Machine-learning estimates, not calculations

formula & space group & system & theory & fixed-charge binding energy (q = -1) [eV] \\
\hline
monoclinic HfO2 & P21/c & Y on Hf's site next to interstitial O & ML-predicted HSE06 & 0.34 \\